Estimates for ideal, clean interfaces

1. Ge(110) [Fd-3m] on BeF2(01-11) [P3121]: ML-estimated r²SCAN+rVV10 interface separation energy 0.6 J/m2
2. Fm-3m CoSi2(111) on P-6m2 MoP(10-10): ML-estimated r²SCAN+rVV10 interface separation energy 2.37 J/m2
3. MoS2(0001) [R3m] on BiInO3(100) [Pna21]: ML-estimated r²SCAN+rVV10 interface separation energy 0.37 J/m2
4. TiS3(10-1) [P21/m] on InGaAs2(100) [P-4m2] [zincblende (110)]: ML-estimated r²SCAN+rVV10 interface separation energy 0.34 J/m2